Surrogate-model predictions

According to ML-predicted r²SCAN, vacancy-assisted diffusion of substitutional Nb on Mg sites in rock salt MgO (q=+1) has a migration barrier of 3.55 eV.
According to surrogate r²SCAN, C interstitial migration in zinc blende GaAs (q=-1) has a migration barrier of 0.88 eV.
At the estimated HSE06 level, Cd interstitial migration in rhombohedral LiTaO3 (q=+2) shows a migration barrier of 1.57 eV.
According to estimated HSE06, As migration by the interstitial mechanism in SrTiO3 (I4/mcm) (tetragonal, charge +5) has a migration barrier of 1.88 eV.
According to ML-estimated r²SCAN, Mn interstitial migration in bixbyite Y2O3 (q=+1) has a migration barrier of 0.79 eV.
According to surrogate HSE06, vacancy-assisted diffusion of substitutional Nb on In sites in bixbyite In2O3 (q=-1) has a migration barrier of 3.16 eV.
According to ML-predicted r²SCAN, Pd interstitial migration in zinc blende BN (q=+2) has a migration barrier of 1.74 eV.
At the estimated HSE06 level, Co interstitial migration in zinc blende ZnTe (q=+1) shows a migration barrier of 0.5 eV.
According to surrogate r²SCAN, C interstitial migration in garnet Y3Al5O12 (q=+4) has a migration barrier of 1.44 eV.
According to ML-estimated r²SCAN, vacancy-assisted diffusion of substitutional Pd on Ge sites in diamond-cubic Ge (q=0) has a migration barrier of 0.94 eV.
According to estimated HSE06, As interstitial migration in 4H-SiC (q=+1) has a migration barrier of 2.47 eV.
At the ML-predicted r²SCAN level, vacancy-assisted diffusion of substitutional Te on N sites in wurtzite GaN (q=+2) shows a migration barrier of 4.3 eV.
At the surrogate r²SCAN level, B interstitial migration in ordered crystalline InGaZnO4 (q=+1) shows a migration barrier of 1.26 eV.
At the surrogate r²SCAN level, vacancy-assisted diffusion of substitutional Be on Zr sites in monoclinic ZrO2 (q=-6) shows a migration barrier of 1.88 eV.
At the ML-HSE06 level, Ru migration by the interstitial mechanism in AlN (P63mc) (wurtzite, charge +4) shows a migration barrier of 2.89 eV.
At the ML-estimated r²SCAN level, Y migration by the vacancy mechanism in ZnO (P63mc) (wurtzite, on Zn's site, paired with a vacancy of Zn, charge -1) shows a migration barrier of 1.28 eV.